ML estimates (not first-principles results)

Fr6CaTl4In3SeBr19 (P-1) / ML-r²SCAN+rVV10 / effective hole mass 1.96 m0
AsBeCdF (P4/nmm) / ML-r²SCAN / effective hole mass 0.38 m0
B2InLaO9W (P-1) / ML-r²SCAN / effective hole mass 5.4 m0
Ca4O11Zr4 (Pm) / ML-r²SCAN / effective hole mass 0.69 m0
Cl4K2Se (I4/mmm) / ML-r²SCAN+rVV10 / effective hole mass 11.3 m0
Na3Th2NbN6 (Pc) / ML-r²SCAN / effective hole mass 2.00 m0
As2CuO12Se4 (P21/c) / ML-r²SCAN / effective hole mass 8.8 m0
CaF7P (P-1) / ML-r²SCAN / effective hole mass 10.7 m0
C14H10N4O2 (P21/c) / ML-r²SCAN+rVV10 / effective hole mass 5.9 m0
Li16O48S8TcTe7 (P1) / ML-r²SCAN / effective hole mass 31.6 m0
Ac4BaO24Ra7V4 (P1) / ML-r²SCAN / effective hole mass 6.6 m0
AlMoNbO7 (P21212) / ML-r²SCAN+rVV10 / effective hole mass 4.5 m0
FeSe3Zn2 (Cc) / ML-r²SCAN / effective hole mass 3.08 m0
C18H34Br4O10U (P-1) / ML-r²SCAN+rVV10 / effective hole mass 10.9 m0
Cl6Cs2KSb (P21/c) / ML-r²SCAN+rVV10 / effective hole mass 5.9 m0
CoNi16O32Si7 (P1) / ML-r²SCAN+U / effective hole mass 8.9 m0
Bi2Cs3S6Sm (C2/m) / ML-r²SCAN / effective hole mass 1.23 m0
CaLiMgN3Si (C2/m) / ML-r²SCAN+rVV10 / effective hole mass 1.39 m0
AsBaGaS4 (P21/m) / ML-r²SCAN+rVV10 / effective hole mass 1.44 m0
Hf8O26Sc7 (P1) / ML-r²SCAN+U / effective hole mass 12.7 m0
CaBi2Se4 (R-3m) / ML-r²SCAN+rVV10 / effective hole mass 0.62 m0
CoNb10O40ReSr8Tl4 (P4/m) / ML-r²SCAN, averaged at 300 K, over all directions / avg. mh* 4.4 m0
Cl6CsRu (R-3m) / ML-r²SCAN+rVV10 / effective hole mass 2.83 m0
Tl2LiNbSe4 (Fddd) / ML-r²SCAN+rVV10 / effective hole mass 0.83 m0